Estimates from a network trained on simulations (not first-principles results).

With ML-r²SCAN, we obtain for orthorhombic Cu2Ga2Zn2AlBa4 [Pmmm] a R at λ = 550 nm of 51.0 %.
Calculations on tetragonal Mn3Ti2Y6Ca9O28 [P4/nmm] with ML-r²SCAN yield a volume magnetization μ0M of 0.005 T.